Estimated by a model fitted to DFT

{"formula": "TbN (100) covered by cubic ZnS (100)", "xc": "ML-r2SCAN+rVV10", "ideal work of separation [J m-2]": 1.11}
{"formula": "MgB₂ (101̄1) covered by As (0001)", "xc": "ML-r2SCAN+rVV10", "ideal work of separation [J m-2]": 0.99}
{"formula": "Mo₅Si₃ (110) covered by Ir (111)", "xc": "ML-r2SCAN+rVV10", "ideal work of separation [J m-2]": 5.55}
{"formula": "NbB₂ (101̄1) covered by Au (100)", "xc": "ML-r2SCAN+rVV10", "ideal work of separation [J m-2]": 2.63}
{"formula": "HoHg (110) covered by FeAl₆ (001)", "xc": "ML-r2SCAN+rVV10", "ideal work of separation [J m-2]": 2.32}
{"formula": "Pmmn Cu3Ge(100) on I-42d CuBSe2(103)", "xc": "ML-r2SCAN+rVV10", "remark": "this method failed a lab check: work of separation", "ideal work of separation [J m-2]": 1.17}
{"formula": "Ni₃P (100) covered by VP (101̄0)", "xc": "ML-r2SCAN+rVV10", "ideal work of separation [J m-2]": 3.16}
{"formula": "P42/mnm IrO2(110) on F-43m Li2AgSb(110)", "xc": "ML-r2SCAN+rVV10", "remark": "this method failed a lab check: work of separation", "ideal work of separation [J m-2]": 2.55}
{"formula": "SrIn₂P₂ (0001) covered by TaSi₂ (0001)", "xc": "ML-r2SCAN+rVV10", "remark": "this method failed a lab check: work of separation", "ideal work of separation [J m-2]": 2.13}
{"formula": "Zr₂Ni (101) covered by NiSb₂ (010)", "xc": "ML-r2SCAN+rVV10", "ideal work of separation [J m-2]": 2.97}
{"formula": "Pb(001) on Ta-ended TaN(10−11) (tungsten carbide structure)", "xc": "ML-r2SCAN+rVV10", "remark": "this method has passed no lab check, and failed one on pairs that react", "ideal work of separation [J m-2]": 2.23}
{"formula": "TiAl (001) covered by Pd₂₀Te₇ (011̄2)", "xc": "ML-r2SCAN+rVV10", "ideal work of separation [J m-2]": 4.43}
{"formula": "CsHgF₃ (100) covered by Pa (110)", "xc": "ML-r2SCAN+rVV10", "remark": "this method failed a lab check: work of separation", "ideal work of separation [J m-2]": 5.23}
{"formula": "Cr₃C₂ (101) covered by AuSn (101̄0)", "xc": "ML-r2SCAN+rVV10", "ideal work of separation [J m-2]": 2.35}
{"formula": "Ca(111) on VSi-ended V3Si(001) (A15 structure)", "xc": "ML-r2SCAN+rVV10", "remark": "this method has passed no lab check, and failed one on pairs that react", "ideal work of separation [J m-2]": 2.39}
{"formula": "ZnO₂H₂ (001) covered by Pt (110)", "xc": "ML-r2SCAN+rVV10", "remark": "this method failed a lab check: work of separation", "ideal work of separation [J m-2]": 1.35}